Estimated by a model fitted to DFT

With ML-HSE06, we obtain for the Ga_Si-Ge_Si complex in 3C-SiC a neutral binding energy of -0.06 eV. Calculations on the I_Te-H_i pair in zinc-blende CdTe with ML-predicted HSE06 yield a binding energy when E_F lies at mid-gap of -0.21 eV. With ML-estimated r2SCAN, we obtain for O-site Se with an adjacent O vacancy [0] in bixbyite Sc2O3 a rate-limiting migration barrier of 3.16 eV. With ML-predicted r²SCAN, we obtain for vanadium migration by the interstitial mechanism in ZrO2 (P42/nmc) (tetragonal, charge 0) a migration barrier of 2.22 eV. With ML-predicted HSE06, we obtain for a complex of substitutional Pd on the Si sublattice and Te in place of one Si atom in silicon (remark: shallow levels aren't counted) a thermodynamic charge transition level (+1/0) from the valence band of 0.69 eV. Calculations on the C_O-S_O complex in alpha-quartz GeO2 with ML-HSE06 (remark: shallow levels aren't counted) yield a +3/+2 level relative to the VBM of 0.75 eV. Calculations on the Fe_Hf substitutional defect with Na at a site normally held by Hf as its nearest neighbour in o-HfO2 (Pca21) with surrogate HSE06 yield a neutral binding energy of 0.77 eV. Calculations on the N_O-Y_Zr complex in HfZrO4 (Pc) (an ordered alloy) with estimated HSE06 (remark: shallow levels aren't counted) yield an energy of the 0/-2 transition above the valence band top of 2.17 eV. With ML-predicted HSE06, we obtain for C(i) with charge -2 in orthorhombic Si2N2O a long-range migration barrier of 1.29 eV. Calculations on Nb on Ca's site next to a vacancy of Ca in cubic CaF2 with ML-HSE06 yield a binding energy of the pair in charge state 0 of 1.69 eV. Calculations on the Ga-on-Al substitution paired with the W-on-Al substitution at nearest-neighbour distance in zinc-blende AlAs (F-43m) with estimated HSE06 (remark: shallow levels aren't counted) yield a charge transition level (0/-1) below the conduction band minimum of 0.16 eV. Calculations on a nearest-neighbor pair of a Ti atom occupying a Ga site and Ga substituting for O in monoclinic Ga2O3 with ML-predicted HSE06 (remark: shallow levels aren't counted) yield a 0/-1 thermodynamic level (from VBM) of 4.04 eV. With estimated HSE06, we obtain for As on O's site next to K on Y's site in bixbyite Y2O3 a fixed-charge binding energy for As_O(+1) + K_Y(-2) → As_O–K_Y(-1) of 1.31 eV. With estimated HSE06, we obtain for Mo on Ga's site next to Sn on Ga's site in wurtzite GaN a binding energy, neutral complex from neutral partners of 0.13 eV. With ML-estimated HSE06, we obtain for As migration by the interstitial mechanism in InGaZnO4 (P2/m) (ordered crystalline, charge +5) a rate-limiting migration barrier of 2.09 eV. With ML-HSE06, we obtain for Ge on the La sublattice with Ti occupying one La site as its nearest neighbour in hexagonal La2O3 (P-3m1) (remark: shallow levels aren't counted) a E(0/-1) − E_VBM of 3.95 eV. Calculations on Nb substituting for Si beside substitutional Ca on the Si sublattice in α-quartz SiO2 with surrogate HSE06 (remark: shallow levels aren't counted) yield a thermodynamic -1/-2 level above the valence band of 6.44 eV. With ML-predicted HSE06, we obtain for Cl on the Se sublattice next to K at a site normally held by W in 2H-WSe2 (remark: shallow levels aren't counted) a thermodynamic charge transition level (+1/0) from the valence band of 0.03 eV. Calculations on diffusing Hf interstitials carrying total charge +2 in litharge-type SnO with ML-r2SCAN yield a migration barrier of 1.4 eV. With surrogate HSE06, we obtain for the As_O-Ga_Al pair in α-Al2O3 (R-3c) a neutral binding energy of 0.34 eV. Calculations on Ga on N's site next to K on B's site in h-BN (P63/mmc) with estimated HSE06 (remark: shallow levels aren't counted) yield a ε(-1/-2) − E_V of 4.8 eV. Calculations on interstitial F immediately neighbouring the S-on-Ge substitution in SiGe, ordered as zinc blende (the real alloy is random) with ML-estimated HSE06 yield a binding energy of the pair in charge state +1 of 1.23 eV. Calculations on a complex of As on the P sublattice and the S-on-P substitution at nearest-neighbour separation in zinc-blende InP with ML-estimated HSE06 yield a binding energy of the +1 complex of -0.03 eV. Calculations on a complex of an extra Li atom between lattice sites and an extra Ni atom between lattice sites at nearest-neighbour separation in 2H-WS2 (P63/mmc) with ML-estimated HSE06 yield an equilibrium binding energy at the valence band's top of -0.65 eV. Calculations on migration of interstitial B in YF3 (Pnma) (orthorhombic, charge +3) with ML-estimated r2SCAN yield a migration barrier of 0.99 eV. Calculations on migration of interstitial Ru in Ge (Fd-3m) (diamond-cubic, charge +3) with estimated r2SCAN yield a migration barrier of 0.95 eV. Calculations on oxygen replacing a nitrogen atom next to zirconium at an aluminum site in wurtzite AlN with ML-estimated HSE06 yield an energy released by the reaction O_N(-1) + Zr_Al(-1) → O_N–Zr_Al(-2) of 1.5 eV. Calculations on Re_Mg + V_Mg complex carrying total charge -2 in MgO (Fm-3m) (rock-salt) with ML-estimated r2SCAN yield a rate-limiting migration barrier of 2.72 eV. With ML-predicted HSE06, we obtain for the 1NN complex of a single Cl atom replacing O with H at an interstitial site in anatase TiO2 a binding energy (positive if they attract) (Cl_O(+1) + H_i(+1) → Cl_O–H_i(+2)) of -0.04 eV. With ML-r2SCAN, we obtain for O in interstitial configuration [-2] in zinc-blende BAs a migration barrier of 1.82 eV. Calculations on the first-neighbour pair formed by the Cu interstitial and the F_S substitutional defect in 2H-MoS2 (P63/mmc) with ML-estimated HSE06 yield a neutral binding energy of 0.89 eV. With ML-estimated HSE06, we obtain for P on the O sublattice immediately neighbouring a vacancy on the In sublattice in bixbyite In2O3 (Ia-3) a complex binding energy, P_O(+2) + v_In(0) → P_O–v_In(+2) of 6.57 eV.